Learned estimates of DFT results

Within ML-r2SCAN, triclinic Al1 Li7 Nb2 O10 (P1, No. 1) is found to have an optical permittivity ε_opt of 3.66.

Within ML-HSEsol, tetragonal As2 Ge1 P14 Sr3 Zn1 (I-42d, No. 122) is found to have an optical permittivity ε_opt of 8.4.

Within ML-HSE06, triclinic Cr1 O6 Sr2 Tb1 (P1, No. 1) is found to have an optical permittivity ε_opt of 4.76.

Within ML-HSE06, on the structure from r²SCANh, trigonal Ce1 Hf5 O36 Sr24 (P-3, No. 147) is found to have an electronic contribution to the relative permittivity at the HSE06 level of 3.26.

Within ML-HSE06, V2CdCuP2O12 (Pna21) is found to have an optical permittivity ε_opt of 3.67.

Within ML-HSE06, Cs2As3WS8 (P-1) is found to have an optical permittivity ε_opt of 5.31.

Within ML-HSE06, SrMnFe2F8 (C2/m) is found to have an optical permittivity ε_opt of 2.22.

Within ML-r²SCAN+U+rVV10 and HSE06, monoclinic F4 Sn1 (P2_1/c, No. 14) is found to have an optical permittivity ε_opt of 2.33.

orthorhombic Cu2 K2 Te4 Ti1 (C222, No. 21) was studied in ML-HSE06, where its optical permittivity ε_opt equals 6.60.

Within ML-HSE06, on the structure from r²SCAN+U, monoclinic Mo1 O5 Si1 Sr1 (C2/c, No. 15) is found to have an optical permittivity ε_opt of 5.21.

monoclinic Lu2 S5 Se1 Sr1 Zr1 (Cm, No. 8) was studied in ML-r2SCAN, where its r2SCAN electronic dielectric constant equals 5.94.

rhombohedral Cu3 Rb1 Se2 (R-3m, No. 166) was studied in ML-r2SCAN, where its r2SCAN electronic dielectric constant equals 5.93.

hexagonal I2 Nb4 O9 (P6_3/mmc, No. 194) was studied in ML-HSE06, where its optical permittivity ε_opt equals 5.91.

orthorhombic Ge3 Hf1 O20 Sn3 Ti3 (Fmm2, No. 42) was studied in ML-r²SCAN and PBEsol+U, where its optical permittivity ε_opt equals 5.20.

Sr2Ca2LuScSb2O12 (P21/c) was studied in ML-r2SCAN, where its r2SCAN electronic dielectric constant equals 3.85.

monoclinic Be2 Cs2 O5 Rb4 (C2/m, No. 12) was studied in ML-r2SCAN, where its optical permittivity ε_opt equals 2.92.